Q: What does ML-r2SCAN with HSE06 band edges give for a Eu contact on Ge(110) (remark: this method failed a lab check)?
A: The barrier height Φ$_{Bn}$ is 0.66 eV.

Q: What does ML-r2SCAN with HSE06 band edges give for a Zr$_{2}$Ni contact on Ge(110) (remark: this method failed a lab check)?
A: The barrier height Φ$_{Bn}$ is 0.55 eV.

Q: What does ML-r2SCAN with HSE06 band edges give for Zr3In on Ga2AsP(001) (remark: this method failed a lab check)?
A: The barrier height Φ$_{Bn}$ is 0.83 eV.

Q: What does ML-r2SCAN with HSE06 band edges give for a HfNi$_{2}$Si$_{2}$ contact on ZnO(10$\bar{1}$0) (remark: this method failed a lab check)?
A: The barrier height Φ$_{Bn}$ is -0.31 eV.

Q: What does ML-r2SCAN with HSE06 band edges give for a ScZn contact on ZnSe(001) (remark: this method failed a lab check)?
A: The barrier height Φ$_{Bn}$ is 0.72 eV.

Task: estimate the ML-r2SCAN with HSE06 band edges result for TiPt8 on Si(111) (remark: this method failed a lab check).
Answer: barrier height Φ$_{Bn}$ 0.69 eV

Q: What does ML-r2SCAN with HSE06 band edges give for a VRh contact on InGaAs$_{2}$(001) (remark: this method failed a lab check)?
A: The barrier height Φ$_{Bn}$ is -0.02 eV.

Q: What does ML-r2SCAN with HSE06 band edges give for a Rh$_{2}$P contact on InGaAs$_{2}$(110) (remark: this method failed a lab check)?
A: The barrier height Φ$_{Bn}$ is -0.08 eV.

Q: What does ML-r2SCAN with HSE06 band edges give for a Ti$_{5}$Sn$_{3}$ contact on Si(110) (remark: this method failed a lab check)?
A: The barrier height Φ$_{Bn}$ is 0.35 eV.

Task: estimate the ML-r2SCAN with HSE06 band edges result for a TiRh$_{3}$ contact on GaAs(100) (remark: this method failed a lab check).
Answer: barrier height Φ$_{Bn}$ 0.61 eV

Task: estimate the ML-r2SCAN with HSE06 band edges result for a WSi$_{2}$ contact on diamond(111) (remark: this method failed a lab check).
Answer: barrier height Φ$_{Bn}$ 4.43 eV

Q: What does ML-r2SCAN with HSE06 band edges give for a Sc$_{2}$Pt contact on Si(100), with interfacial Pt (remark: this method failed a lab check)?
A: The barrier height Φ$_{Bn}$ is 0.24 eV.

Task: estimate the ML-r2SCAN with HSE06 band edges result for a CaAu$_{5}$ contact on GaSb(110) (remark: this method failed a lab check).
Answer: barrier height Φ$_{Bn}$ 0.37 eV

Task: estimate the ML-r2SCAN with HSE06 band edges result for LuSi on AlGaAs2(001) (remark: this method failed a lab check).
Answer: barrier height Φ$_{Bn}$ 0.65 eV

Task: estimate the ML-r2SCAN with HSE06 band edges result for a LaGa$_{2}$ contact on β-Ga$_{2}$O$_{3}$(010) (remark: this method failed a lab check).
Answer: barrier height Φ$_{Bn}$ 0.14 eV

Task: estimate the ML-r2SCAN with HSE06 band edges result for a VB$_{2}$ contact on In$_{2}$AsP(110) (remark: this method failed a lab check).
Answer: barrier height Φ$_{Bn}$ -0.20 eV